{"formula": "Mo(110)/In2O3(01−12) (corundum type) interface", "xc": "ML-r2SCAN+rVV10", "remark": "this method failed a lab check", "work of separation [J m-2]": 2.88}
{"formula": "Pd(111)/FeSi-type RhSi(001) interface", "xc": "ML-r2SCAN+rVV10", "remark": "this method failed a lab check", "work of separation [J m-2]": 3.78}
{"formula": "La(111)/TiO2(110) (rutile type) interface", "xc": "ML-r2SCAN+rVV10", "remark": "this method failed a lab check", "work of separation [J m-2]": 3.09}
{"formula": "In(101)/MnP-type PtSi(111) interface", "xc": "ML-r2SCAN+rVV10", "remark": "this method failed a lab check", "work of separation [J m-2]": 1.73}
{"formula": "Al3Sc(111)/lithium metasilicate-type Li2SiO3(100) interface", "xc": "ML-r2SCAN+rVV10", "remark": "this method failed a lab check", "work of separation [J m-2]": 0.51}
{"formula": "Sn(100) on Hf-ended HfB2(0001) (aluminium diboride structure)", "xc": "ML-r2SCAN+rVV10", "remark": "this method failed a lab check", "work of separation [J m-2]": 3.27}
{"formula": "Pb(111)/TiO2(100) (rutile type) interface", "xc": "ML-r2SCAN+rVV10", "remark": "this method failed a lab check", "work of separation [J m-2]": 0.42}
{"formula": "Y(0001)/β-NaFeO2-type LiGaO2(010) interface", "xc": "ML-r2SCAN+rVV10", "remark": "this method failed a lab check", "work of separation [J m-2]": 2.86}
{"formula": "Bi(0001)/ThH2-type Pt2Si(100) interface", "xc": "ML-r2SCAN+rVV10", "remark": "this method failed a lab check", "work of separation [J m-2]": 1.27}
{"formula": "Sn(100)/ZrO2(101) (tetragonal zirconia type) interface", "xc": "ML-r2SCAN+rVV10", "remark": "this method failed a lab check", "work of separation [J m-2]": 0.51}
{"formula": "Y(0001)/TaN-terminated TaN(10−11) (tungsten carbide type) interface", "xc": "ML-r2SCAN+rVV10", "remark": "this method failed a lab check", "work of separation [J m-2]": 3.35}
{"formula": "Mo(110)/fluorite-type SrF2(111) interface", "xc": "ML-r2SCAN+rVV10", "remark": "this method failed a lab check", "work of separation [J m-2]": 0.58}